All values below are estimates from a machine-learned model of what the named method would give, not calculations or measurements. Some random noise has been added.

Next is the Pt(111)/La₂O₃(0001) interface after the addition of 6.4e14 atoms/cm² of O (remark: this method failed a lab check: a work of adhesion's change between two substrates), where ML-r2SCAN+rVV10 puts the relaxed work of separation (cost per unit area of detaching the film, with the impurity on the more favourable face) at 1.35 J m⁻².
ML-r2SCAN+rVV10 | the In(101)/C-terminated WC(0001) stack with 3.0 atoms/nm² of Ti between the layers (remark: this method has passed no lab check, and failed one on pairs that react) | work of separation after relaxation | 2.0 J m⁻²
The relaxed interfacial work of separation obtained with ML-r2SCAN+rVV10 for an interface holding Zr impurities at 1.2e15 cm⁻² between K(110) and N-terminated Ta₂N(0001) (remark: this method has passed no lab check, and failed one on pairs that react) is about 0.8 J m⁻².
ML-r²SCAN puts the relaxed work of separation (impurity left on the energetically preferred surface) for the Ag(111)/baddeleyite-type ZrO₂(1̄11) boundary decorated with 12.8 atoms/nm² of F (remark: not checked against measurements) at 0.5 J m⁻².
For reference, the ML-r²SCAN work of separation after relaxation for Cr(110) bonded to LiCl(001) with 9.7e14 N atoms per square centimetre in between (remark: not checked against measurements) is 0.42 J m⁻².
Checked the ML-r2SCAN+rVV10 separation energy per unit area (after relaxation, impurity kept on the side that minimizes the energy) for Cu(001) bonded to TiSi-terminated Ti₅Si₃(101̄1) with 4.1 O atoms per square nanometre in between (remark: this method has passed no lab check, and failed one on pairs that react) and got 2.1 J m⁻².
ML-r2SCAN+rVV10 puts the relaxed separation work (lower of the values for leaving the impurity on the film or on the substrate) for the Ta(110)/TiN(110) interface with O at a dose of 4.5e14 cm^-2 (remark: this method has passed no lab check, and failed one on pairs that react) at 3.2 J m⁻².
For the relaxed film-substrate work of separation for Pt(111) on SnO₂(110) with a sheet density of 1.6e14 Cr atoms per cm² between them (remark: this method failed a lab check: a work of adhesion's change between two substrates), the ML-r2SCAN+rVV10 value is 1.9 J m⁻².
Density functional theory with ML-r²SCAN puts the work of separation for TiN(110) coated with In(101), with 11.2 atoms/nm² of O at the boundary (remark: not checked against measurements) at 1.26 J m⁻².
System: Au(111) deposited over 6.8 atoms/nm² of N on C49-type TiSi₂(111) (remark: this method has passed no lab check, and failed one on pairs that react); functional: ML-r2SCAN+rVV10; relaxed film-substrate work of separation: 1.45 J m⁻².
In ML-r²SCAN, the relaxed work of separation (impurity left on the energetically preferred surface) associated with Cu₃Au(111) bonded to IrO₂(110) with an amount of S equivalent to 1/4 ML in between (remark: not checked against measurements) is about 1.2 J m⁻².
This section concerns Pb(111) on CaMoO₄(112) with F impurities at 1.0e15 cm⁻² trapped beneath the film (remark: this method failed a lab check: a work of adhesion's change between two substrates), whose relaxed separation work (lower of the values for leaving the impurity on the film or on the substrate) in ML-r2SCAN+rVV10 is about 0.89 J m⁻².
Within ML-r2SCAN+rVV10, the work of separation after relaxation for the Ni(001)/tetragonal zirconia-type ZrO₂(101) interface after the addition of 12.1 atoms of C per square nanometre (remark: this method failed a lab check: a work of adhesion's change between two substrates) comes to 0.5 J m⁻².
The interfacial work of separation (both surfaces relaxed, impurity retained by the one that binds it more strongly) obtained with ML-r2SCAN+rVV10 for Zr(0001) on Ti-terminated TiB₂(0001) with N at a dose of 1.9e14 cm^-2 trapped beneath the film (remark: this method has passed no lab check, and failed one on pairs that react) is 4.3 J m⁻².
According to ML-r²SCAN, the separation energy per unit area (after relaxation, impurity kept on the side that minimizes the energy) for Pt(001)/LiCl(001) with an amount of B equivalent to 1/4 ML between film and substrate (remark: not checked against measurements) equals about 0.2 J m⁻².
For the Os(0001)/ZnO(101̄0) interface after the addition of an amount of O equivalent to 0.62 ML (remark: not checked against measurements), the ML-r²SCAN relaxed work of separation (impurity left on the energetically preferred surface) is 0.2 J m⁻².
ML-r²SCAN | an overlayer of Zn(0001) on V-terminated V₃Si(111) with an amount of Ti equivalent to 0.36 ML at the buried interface (remark: not checked against measurements) | work of separation after relaxation | 2.8 J m⁻²
